Task: estimate the ML-r²SCAN result for the (102) tetragonal ordered Hg0.5Cd0.5S surface in I-42d, #122.
Answer: E_vac − E_VBM 6.02 eV